Output of a DFT surrogate for possibly hypothetical materials (not simulated directly)

[ML-r²SCAN with HSE06's shift] melt-quenched amorphous 46SiO2·36ZnO·18ZrO2 (remark: a learned potential made the glass; this method failed a lab check): predicted band gap energy by the Tauc method = 5.24 eV
[ML-r²SCANh] KTaS5 [P2_1/c]: high-frequency relative permittivity = 4.99